Compound, Space group, System, Theory, Remark, Result
Sr2GeSe4, Ama2, N on Se's site, ML-r2SCAN+rVV10 with HSE06 band edges, further charges may be stable, (0/-) charge transition level above the VBM 0.8 eV
Ba6Sr4Sn5, Pnma, -, ML-DFT-r2SCAN, -, electronic dielectric permittivity ε_el (r2SCAN meta-GGA) 15
Pd2AgAu, R3m, -, ML-vdW-DF-cx, -, formation energy per atom -0.1 eV per atom
(10-11) Ti3OI surface, R-3, -, ML-DFT-r2SCAN, -, surface energy γ 0.6 J/m2
"InGaAs (12.5% In)–AlGaAs (68.75% Al) heterointerface, coherently strained to (110)-oriented GaAs", -, -, ML-HSE06 + SOC, this method failed a lab check, E_c(Al0.6875Ga0.3125As) - E_c(In0.125Ga0.875As) 0.4 eV
HAsPo, Pnma, (100) surface, ML-r2SCAN+rVV10, -, surface energy γ 0.2 J/m2
"cubic BaF2 (110) deposited on B1 NaI (100), fit 2", -, -, ML-r2SCAN+rVV10, this method failed a lab check, work of separation W_sep 0.3 J/m2
CdSe/In0.3125Ga0.6875P on AlP(001), -, -, ML-HSE06 + SOC, this method failed a lab check, E_c(In0.3125Ga0.6875P) - E_c(CdSe) 1.0 eV
ReSi contact on ZnO (10-10), -, -, ML-r2SCAN with HSE06 band edges, this method failed a lab check, Φ_Bn -0.2 eV
zinc-blende ZnTe (100) with a cubic Na2S (111) overlayer, -, -, ML-r2SCAN+rVV10 with HSE06 band edges, -, E_v(Na2S) - E_v(ZnTe) -1.7 eV
Sc0.9Nb0.1O1.6 deposited on GaN, -, -, ML-r2SCAN with hybrid band edges, a learned potential made the glass; this method failed a lab check, E_c(Sc0.9Nb0.1O1.6) - E_c(GaN) 1.5 eV
hexagonal C (0001)/trigonal CaMg2Bi2 (0001) interface, -, -, ML-r2SCAN+rVV10 with HSE06 band edges, this method failed a lab check, Φ_Bn 1.2 eV
YCo3 contact on 3C-SiC (100), -, -, ML-DFT-r2SCAN, -, interfacial energy γ 1.7 J/m2
Mg3Al2, Cmmm, -, ML-DFT-r2SCAN, -, ħω_p 7.8 eV
Br in an hcp Co matrix (T = 600 K), -, -, ML-DFT-r2SCAN, -, ΔG_seg at grain boundaries -1.1 eV
SmZr3B, Pm-3m, -, ML-DFT-r2SCAN, -, formation energy per atom -0.2 eV per atom
Nb3VTe4F8, Amm2, -, ML-r2SCAN+rVV10, -, predicted bandgap 0.0 eV
Nb4SeO2, R-3m, -, ML-r2SCAN+rVV10, -, ħω_p 3.2 eV
Sr0.5Pb0.5SnO3/K0.5Ag0.5Nb0.75Sb0.25O3 on PrScO3(001), -, -, an ML model of a dielectric-dependent hybrid + SOC, this method failed a lab check, E_c(K0.5Ag0.5Nb0.75Sb0.25O3) - E_c(Sr0.5Pb0.5SnO3) -0.8 eV
SrCaF4, Pc, -, ML-r2SCAN+rVV10, without LO-TO splitting, highest Γ-point phonon frequency 414 cm^-1
TaNbSb, P4/nmm, -, ML-DFT-r2SCAN, -, orientation-averaged linear expansion coefficient α(300 K) 9 ppm/°C
"ZrO2 covered by largely disordered NbTl, interfacial oxygen 4.5 nm⁻²", -, -, ML-DFT-r2SCAN, a learned potential made the glass; this method failed a lab check, effective work function (EWF) 4.1 eV
SbS3, Pmmm, -, ML-r2SCAN+rVV10, -, formation energy per atom 0.0 eV per atom
Ir2HfGe, Cmcm, -, ML-DFT-r2SCAN, -, electrical resistivity at 300 K 56 micro-ohm cm
NaLiB2C2, P6_3/mmc, -, ML-DFT-r2SCAN, -, modulus of elasticity in shear 125 GPa
amorphous Si54Al46 oxynitride with 72% N, -, -, ML-r2SCAN+rVV10, a learned potential made the glass, Young modulus 213 GPa
Al2O3 covered by Ag3Ir, -, -, ML-DFT-r2SCAN, a learned potential made the glass; this method failed a lab check, effective work function (EWF) 4.2 eV
Na2InAlMn4, P21, -, ML-DFT-r2SCAN, -, modulus of elasticity in shear 24 GPa
CaYPdGa, Amm2, -, ML-DFT-r2SCAN, -, modulus of elasticity in shear 19 GPa
Mg4ThS6, Cmcm, -, ML-r2SCAN+rVV10, -, hole effective mass 1.1 mₑ
SrMg2PtSi, I4mm, -, ML-DFT-r2SCAN, -, formation energy per atom -0.6 eV per atom
Hg0.25Zn0.75S0.9375Te0.0625/In0.6875Al0.3125P on InP(001), -, -, ML-HSE06 + SOC, this method failed a lab check, E_v(Hg0.25Zn0.75S0.9375Te0.0625) - E_v(In0.6875Al0.3125P) -0.2 eV